# Estimates from a network trained on simulations for real and hypothetical materials (not calculations)

La3Rh3Zn [Cmcm] | ML-DFT (r2SCAN) | negative of the ratio of the real to the imaginary part of the permittivity at 633 nm 0.02
Mg4Ir2AlSi [P-6m2] | ML-DFT (r2SCAN) | negative of the ratio of the real to the imaginary part of the permittivity at 633 nm 0.05